# Learned estimates of DFT results (not simulated directly)

When monoclinic AgPr2SbO6 (P2_1/c) is calculated with ML-r2SCAN, the V/N is 14.1 A^3/atom.

We ran ML-r2SCAN+rVV10 on C15 PrPt2(110) on top of Fe2P-type palladium silicide (10-10) and found that its contact potential Vc is -1.20 eV.

We ran ML-r2SCAN on Hf10Zr5Co4Pt3Au2 (Pmmm) and found that its reflectance at 633 nm is 56.1 %.

We ran ML-r2SCAN on tetragonal Zn4CaLi8 (I4/mmm) and found that its elastic constant C12 is 18 GPa.

When Pm-3m BaMoO3(100) on P21/c Pd7Se2(100) is calculated with ML-r2SCAN+rVV10, the contact potential Vc is -1.89 eV.

We ran ML-r2SCAN on monoclinic IrZr3Ge3 (C2) and found that its resistivity scaling figure of merit ρλ for the best axis is 22.2 ×10⁻¹⁶ Ω m².

We ran ML-r2SCAN with spin–orbit coupling on monoclinic In2Mg3N4 (P2_1/c) and found that its r2SCAN Eg w/ SOC is 0.94 eV.

We ran ML-HSE06 on tetragonal ReKO2I4 (P-42_1m) and found that its estimated min. direct gap (incl. SOC) is 1.14 eV.

We ran ML-r2SCAN+rVV10 shifted to the HSE06 gap on triclinic Ce8H11Cl3O4Zn (P-1) and found that its birefringence Δn at long wavelengths is 0.093.

When Y2BH2INF3 (I-4m2) is calculated with ML-r2SCAN+rVV10, the DOS effective mass md* of the conduction band is 2.8 mₑ.

When a neutral La vacancy in SiLaPtSn2 (C2/m) (La-rich) is calculated with ML-r2SCAN, the ΔM_tot is 0.00 μB.

We ran ML-r2SCAN on orthorhombic ZnGa5 (Cmmm) and found that its resistivity–mean free path product along the worst axis is 7.1 ×10⁻¹⁶ Ω m².

When tetragonal CuLaGeBr (P4/nmm) is calculated with ML-r2SCAN, the reflectance at 633 nm is 39.3 %.

We ran ML-r2SCAN+rVV10 on monoclinic MnCa2Se4 (Pc) and found that its P(EF) is 98 %.

We ran ML-r2SCAN+U and HSE06 on orthorhombic Tl2Mo2O7 (Pccm) and found that its total intensity of the IR-active modes is 9334 km/mol.

We ran ML-r2SCAN on orthorhombic Cr2VGe2AsO15 (Pnma) (T = 300 K) and found that its four-phonon percentage of the total scattering rate of heat-carrying phonons is 26.7.